1. W$_{3}$Bi$_{10}$O$_{24}$ (space group C2), interstitial Al atom: ML-r²SCAN, against HSE06's band edges min(E$_{T}$ − E$_{V}$, E$_{C}$ − E$_{T}$) for the deepest defect level 1.00 eV
2. BaO (space group P6$_{3}$mc), K substitutional on Ba: ML-r²SCAN, against HSE06's band edges min(E$_{T}$ − E$_{V}$, E$_{C}$ − E$_{T}$) for the deepest defect level 0.74 eV
3. Mg$_{3}$SbN (space group Pm-3m), interstitial Pd atom: ML-r²SCAN+rVV10, against HSE06's band edges min(E$_{T}$ − E$_{V}$, E$_{C}$ − E$_{T}$) for the deepest defect level 0.393 eV
4. AlGa$_{7}$As$_{8}$ (space group F-43m), Be substitutional on Al: ML-r²SCAN, against HSE06's band edges min(E$_{T}$ − E$_{V}$, E$_{C}$ − E$_{T}$) for the deepest defect level 0.113 eV